Approximate values from a learned model for materials that may not exist (not calculations).

Calculations on Ca4CdTe5 (space group No. 166) with ML-r2SCAN+rVV10 yield a maximum phonon gap of 7 cm⁻¹.
Calculations on Bi2Te4Zn (space group No. 82) with ML-r2SCAN+rVV10 yield a phonon contribution to the Helmholtz free energy (T = 100 K) of 5.5 meV/atom.
Calculations on PdCuGa4 (space group Cmmm) with ML-DFT-r2SCAN yield an atomisation energy per atom of 3.47 eV/atom.
With ML-DFT-r2SCAN, we obtain for Cs2S3Y2 (space group No. 166) a Debye-averaged speed of sound of 2.22 km/s.
With ML-DFT-r2SCAN, we obtain for Co2GaMn (space group No. 225) an interband imaginary permittivity ε″ at 1.5 eV of 16.1.
With ML-r2SCAN + spin-orbit coupling, we obtain for Ba9H16Hf2O5 (space group No. 15) a conduction-band spin-splitting coefficient α of 0.0000 eV Å.
Calculations on Ag2Ga2S5Zn (space group No. 8) with ML-DFT-r2SCAN yield a phonon contribution to the Helmholtz free energy (T = 200 K) of 10.7 meV/atom.
With ML-r2SCAN+rVV10 with HSE06 band edges, we obtain for Fd-3m LaMg2(111) on P-421m BaS3(100), fit 3 (remark: this method failed a lab check) a φBp of 1.76 eV.
Calculations on K4ZnCl6 (space group R-3c) (at 300 K) with ML-r2SCAN+rVV10 yield a heat-carrier mean free path (median) of 8.9 nm.
With ML-DFT-r2SCAN, we obtain for the neutral V_Nd defect in GeNdSc (space group No. 139) (neodymium chemical potential at its upper limit) a ΔEf without atomic relaxation of 3.87 eV.
Calculations on Cu2O3Sr (space group No. 59) with ML-r2SCAN+U shifted to the HSE06 gap yield a n∞ of 2.26.
Calculations on Pm-3m LuPd(100) on Pnma Sr3GeO(100) with ML-r2SCAN+rVV10 yield a shortest film–substrate distance of 2.58 Å.